Surrogate-model predictions

We ran ML-r2SCAN+rVV10 on LaRu$_2$ (110) grown on Ba$_2$TiO$_4$ (10$\bar{1}$) (remark: this method failed a lab check: work of separation) and found that its work of separation (WoS) is 1.56 J m-2. When Sr$_4$P$_2$O (101) grown on Rb$_2$S (111) is calculated with ML-r2SCAN+rVV10, the work of separation (WoS) is 0.42 J m-2. When Fm-3m Rb2S(111) on R-3c InBO3(10-11) is calculated with ML-r2SCAN+rVV10, the work of separation (WoS) is 1.15 J m-2. When the Mg (0001)/In$_2$O$_3$ (0001) (corundum structure) interface is calculated with ML-r2SCAN+rVV10 (remark: this method failed a lab check: a work of adhesion's change between two substrates), the interfacial cleavage energy is 2.1 J m-2. We ran ML-r2SCAN+rVV10 on the La (001)/ZrO$_2$ (111) (baddeleyite structure) interface (remark: this method failed a lab check: a work of adhesion's change between two substrates) and found that its interfacial cleavage energy is 1.42 J m-2. We ran ML-r2SCAN+rVV10 on RuB$_2$ (110) grown on GaAs (110) (remark: this method failed a lab check: work of separation) and found that its work of separation (WoS) is 1.96 J m-2. We ran ML-r2SCAN+rVV10 on Al (100) grown on Pt$_2$Si$_3$ (10$\bar{1}$0) and found that its work of separation (WoS) is 1.8 J m-2. We ran ML-r2SCAN+rVV10 on monoclinic MoO$_2$ (10$\bar{1}$) grown on Ca (110) and found that its work of separation (WoS) is 2.45 J m-2. We ran ML-r2SCAN+rVV10 on the La (111)/AlN (11$\bar{2}$0) (wurtzite type) interface (remark: this method failed its lab check) and found that its interfacial cleavage energy is 2.09 J m-2. When δ-NbN (100) grown on Ti$_2$AlC (0001) is calculated with ML-r2SCAN+rVV10, the work of separation (WoS) is 3.87 J m-2. We ran ML-r2SCAN+rVV10 on Pb(111) on CaO(001) (rock salt structure) (remark: this method failed a lab check: a work of adhesion's change between two substrates) and found that its interfacial cleavage energy is 0.48 J m-2. When LaRu$_2$ (110) grown on BaB$_2$Se$_6$ (001) is calculated with ML-r2SCAN+rVV10 (remark: this method failed a lab check: work of separation), the work of separation (WoS) is 1.93 J m-2.